Task: estimate the ML-r2SCAN result for the (100) surface of NiRh2O4 (Pnma).
Answer: IP 4.38 eV

Q: What does ML-r2SCAN give for the (11-20) surface plane of LiBO2 (#167)?
A: The IP is 6.46 eV.

Task: estimate the ML-r²SCAN+rVV10 result for the (201) surface of K4TiO4 (P42/n).
Answer: IP 3.39 eV

Task: estimate the ML-r²SCAN+rVV10 result for the (0001) surface plane of SiC (#143).
Answer: IP 5.39 eV

Q: What does ML-r2SCAN give for the (01-12) surface plane of K4CePu3S8 (#166)?
A: The IP is 2.89 eV.

Q: What does ML-r²SCAN+rVV10 give for the (201) surface plane of Ba2CdAs2 (#205)?
A: The IP is 3.14 eV.

Task: estimate the ML-r2SCAN result for the (011) surface plane of RbK2VSeTe3 (#49).
Answer: IP 4.34 eV

Q: What does ML-r²SCAN+rVV10 give for the (10-12) surface plane of Ca8PtHf7O24 (#164)?
A: The IP is 4.58 eV.